| formula | method | remark | result |
|---|---|---|---|
| crystalline AlBe electrode on amorphous Al2O3, interfacial oxygen 7 nm⁻² | ML-DFT-r2SCAN | a learned potential made the glass | unrelaxed work of adhesion 2.8 J m⁻² |
| amorphous Al48Si28Y24 oxide | ML-r2SCAN with HSE06's shift | a learned potential made the glass; this method failed a lab check | estimated optical band gap E_g from the Tauc plot 6.2 eV |